Calculated results with some random noise added

formula, symmetry, system, method, binding energy (positive if they attract) (Fermi level at the host's own trapped hole's level) [eV]
beta-Ga2O3, C2/m, Cl on O's site next to Ti on Ga's site, approximate hybrid DFT (HSE06), -0.56